Estimates, from a fitted model

ML-estimated incompressibility [GPa]
K2FeBr4 [Cmmm], 17
Ir4SiC4, 240
Ir₀.₇₆Sn₀.₂₄O₂, 270
Ta₀.₇Sc₀.₃Al₃, 120
Ca₀.₁Ba₀.₉Sn₅, 39
CrSClO₃, 28
trigonal Mg₃Fe₀.₀₂₉₈Bi₀.₄₉₇₅Sb₁.₄₆₂₇Te₀.₀₁ [P3̄m1], 42
HoAs5, 62
La₂CoPO₆, 140
Ba3ORu2, 34
Li₃Nb₅O₁₄, 100
Ca(PtAs3)4, 120
Fe₄Mn₂O₁₃, 100
Au₀.₇Cu₀.₃, 170
Eu₀.₀₄Ca₀.₉₆, 18
P₂Pd₃O₈, 42